Estimated by a model fitted to DFT

- Ni3Si(100)/ScF3(100) stack: ML-estimated r2SCAN+rVV10 (remark: this method failed a lab check: work of separation) work of separation W_sep 0.71 J/m²
- Ti2AlN(0001)/Na(110) stack: ML-estimated r2SCAN+rVV10 work of separation W_sep 1.63 J/m²
- K2MgH4(001)/KNbO3(100) stack: ML-estimated r2SCAN+rVV10 work of separation W_sep 0.32 J/m²
- 1T'-MoTe2(001)/Pr2O2Te(103) stack: ML-estimated r2SCAN+rVV10 (remark: this method failed a lab check: work of separation) work of separation W_sep 0.44 J/m²